ML estimates for real and hypothetical materials (not simulated directly).

With ML-r2SCAN+rVV10 with HSE06 band edges, we obtain for orthorhombic Ag₂O₃(010) on a hexagonal CdS(112̄0) substrate a valence offset (film less substrate) of -0.56 eV.

Calculations on CoZn₃YBaO₇ [#36] with ML-r2SCAN+U and HSE06 yield an electronic permittivity of 3.98.

With ML-r2SCAN+rVV10, we obtain for Be₃ScP₃ [#148] a bulk modulus of 95 GPa.

With ML-r²SCAN, we obtain for Pd₂Sn₅MgBa₂ [#12] a plasma frequency of 3.23 eV.